| Compound | Symmetry | Functional | Result |
|---|---|---|---|
| ordered Y₂Si₀.₅Ge₀.₅S₅ | Cmce, No. 64 | ML-r2SCAN | hole mass 1.80 m_e |
| copper containing dissolved gallium at 850 kelvin | - | ML-r2SCAN | free energy of segregation to grain boundaries -0.22 eV |
| ScGeIrPb₃Au₆ | Cmc2₁, No. 36 | ML-r2SCAN | shear modulus 23.7 GPa |
| YPtGe | Cmcm, No. 63 | ML-r2SCAN | shear modulus 59 GPa |